Compound  Symmetry  System  Method  Remark  Result
stannic selenide (SnSe2)  P6_3mc  Ni incorporated on the Sn sublattice, defect formation energy minimized over growth conditions  ML-r²SCAN+rVV10 with HSE06 band edges  further charges may be stable  defect formation energy E^f for a mid-gap Fermi level 0.67 eV
keutschite (AgCu2AsS4)  -  F incorporated on the S sublattice  ML-r²SCAN with HSE06 band edges  further charges may be stable  (0/-) acceptor level above the valence band 0.56 eV